# Surrogate-model predictions (not simulated directly)

We ran ML-r2SCAN+rVV10 on monoclinic USc$_2$K$_2$Se$_6$ [#12] and found that its electron density of states mass is 7.6 m_e.
When Ag1 Al1 Co2 Pt2 Ti2 [P-4m2, No. 115] is calculated with ML-r²SCAN, the interband ε2 (0.75 eV) is 26.1.
When orthorhombic La$_2$InGe$_2$Pd$_6$ [#65] is calculated with ML-r²SCAN, the wavelength (dip in reflectance) is 473 nm.
When tetragonal Al$_2$ZnCu$_5$ [#141] is calculated with ML-r²SCAN, the reflectance (dip in reflectance) is 34.9 %.
When triclinic La$_6$Ag$_2$GePbSe$_{14}$ [#2] is calculated with ML-r2SCAN + SOC, the valence spin splitting is 0.06 meV.
When orthorhombic NiCuSbS$_4$ [#42] is calculated with ML-r²SCAN, the size of hydrostatic d is 2.53 pC/N.
When a neutral vacancy on the Sc sublattice in tetragonal InZr$_2$Sc [#123] is calculated with ML-r2SCAN+rVV10, the change of the net moment by a vacancy is 0.001 μB.
We ran ML-r²SCAN on orthorhombic PtYGe [#62] and found that its unscreened plasma energy of free electrons is 4.09 eV.
When a Hf dopant on a La site in rhombohedral AuLa$_2$Rb$_3$S$_4$ [#166] (growth conditions giving the lowest defect formation energy) is calculated with ML-r2SCAN+rVV10 with HSE06 band edges (remark: further charges may be stable), the formation energy with Fermi level at valence band top (charge -1) is 4.46 eV.
When monoclinic InIr$_2$Mg$_8$ [#8] is calculated with ML-r²SCAN, the resistivity times mean free path along worst axis is 23.8 ×10⁻¹⁶ Ω m².
When orthorhombic In$_2$Fr$_2$Si$_3$O$_{10}$ [#43] is calculated with ML-r²SCAN, the universal anisotropy index is 0.82.
When NbCo3Ho2 [P6/mmm] is calculated with ML-r²SCAN, the lowest plasma frequency is 1.84 eV.
We ran ML-r2SCAN+rVV10 on cubic SnH$_2$F$_2$ [#229] and found that its universal anisotropy index is 3.3.
We ran ML-r²SCAN on tetragonal V$_2$Si$_3$Bi [#127] and found that its reflectance (dip in reflectance) is 47.6 %.
We ran ML-r²SCAN on monoclinic Y$_4$SiAsSO [#10] (remark: probably metallic, and in good metals electrons carry most of the heat) and found that its minimum lattice thermal conductivity is 0.91 W/(m K).
We ran ML-r²SCAN on monoclinic ZnGa$_3$Ag$_4$ [#12] and found that its interband ε2 (5 eV) is 3.02.
We ran ML-r2SCAN with HSE06's shift on a-AlLaHfO$_x$ (Al:La:Hf = 53:26:21) (remark: a learned potential made the glass; this method failed a lab check) and found that its refractive index at 633 nm is 1.876.
We ran ML-r²SCAN on La2CuGe6 [Amm2] and found that its resistivity times mean free path along best axis is 19.6 ×10⁻¹⁶ Ω m².
When Sn5S8 [F-43m] is calculated with ML-r2SCAN+rVV10, the colour CIELAB (L*) is 56.7.
When a-Si–C–O (61 at.% Si, 35 at.% C and 4 at.% O, 2.610 g/cm3) is calculated with ML-r2SCAN with HSE06's shift (remark: a learned potential made the glass; this method failed a lab check), the refractive index at 633 nm is 3.28.
When W2Co2In2C [C2/m] is calculated with ML-r²SCAN, the largest spin moment within a sphere is 1.07 μB.
When trigonal Sn$_3$TlHf$_9$Se$_{19}$ [#164] is calculated with ML-r2SCAN+rVV10, the unscreened plasma energy of free electrons is 2.23 eV.
When monoclinic Rh$_2$Ca$_2$As [#15] is calculated with ML-r²SCAN, the states at Fermi level with spin-orbit coupling is 0.225 per eV per atom.
We ran ML-r2SCAN+rVV10 on CaSn3Se4 [Cmmm] and found that its electron mass (along c) is 0.118 m_e.